Approximate values from a learned model for possibly hypothetical materials

Within ML-r²SCAN+rVV10, Y2SnCl8 [C2/m] is found to have a me* (DOS) of 2.8 m0.
Within ML-r2SCAN, rhombohedral CsZn2(BO3)Cl2 [R32, #155] is found to have a me* (DOS) of 0.46 m0.
Within ML-r2SCAN, monoclinic Ca3Sc2Ga3As7 [P21/c, #14] is found to have a me* (DOS) of 0.88 m0.
Within ML-r²SCAN+U, monoclinic Li25Sc9Co2W4O40 [C2, #5] is found to have a me* (DOS) of 4.6 m0.
Within ML-r2SCAN, Cd3(BO3)(VO4) [Pna21] is found to have a me* (DOS) of 1.47 m0.
Within ML-r²SCAN+rVV10, rhombohedral Na3Y3US8 [R-3m, #166] is found to have a me* (DOS) of 3.6 m0.
Within ML-r²SCAN+rVV10, Ba18TbSb6P3Br12 [P-1] is found to have a me* (DOS) of 1.12 m0.
Within ML-r2SCAN, triclinic NaSnF6 [P-1, #2] is found to have a me* (DOS) of 15.8 m0.
monoclinic C6H4P2Ag [P21/c, #14] was studied in ML-r²SCAN+rVV10, where its me* (DOS) equals 3.2 m0.
Within ML-r2SCAN, LuAl3C3 [P63/mmc] is found to have a me* (DOS) of 0.92 m0.
Within ML-r2SCAN, monoclinic KGaTeS [Cc, #9] is found to have a me* (DOS) of 0.50 m0.
trigonal Ba2Mn3CuPb6F24 [P-3, #147] was studied in ML-r2SCAN, where its me* (DOS) equals 6.6 m0.
Within ML-r²SCAN+U, orthorhombic Ca2ScCrO5 [Pnma, #62] is found to have a me* (DOS) of 2.7 m0.
Within ML-r²SCAN+rVV10, triclinic In4P3Se18S3 [P-1, #2] is found to have a me* (DOS) of 4.0 m0.
Within ML-r²SCAN+U, triclinic Nb4PO12 [P1, #1] is found to have a me* (DOS) of 4.9 m0.
Within ML-r²SCAN+rVV10, orthorhombic ZrP2O6F2 [Cmcm, #63] is found to have a me* (DOS) of 2.8 m0.
tetragonal CaGe(AlO3)2 [I-42m, #121] was studied in ML-r2SCAN, where its me* (DOS) equals 0.41 m0.
tetragonal Cs4KNaGe6F24 [P4/mmm, #123] was studied in ML-r²SCAN+U, where its me* (DOS) equals 2.16 m0.
Sr15Mg2CoW10O48 [P-1] was studied in ML-r²SCAN+U, where its me* (DOS) equals 2.38 m0.
Within ML-r²SCAN+U, SrCrO3 [P-1] is found to have a me* (DOS) of 9.7 m0.
Fr2NaTlF6 [Fm-3m] was studied in ML-r2SCAN, where its me* (DOS) equals 0.64 m0.
orthorhombic Sr5Sc6O14 [Cmc21, #36] was studied in ML-r2SCAN, where its me* (DOS) equals 1.00 m0.
Within ML-r²SCAN+rVV10, monoclinic C8H8Cl2SnN4S2 [C2/c, #15] is found to have a me* (DOS) of 5.2 m0.
Within ML-r2SCAN, Ca3Re2SeO13 [Pnma] is found to have a me* (DOS) of 7.6 m0.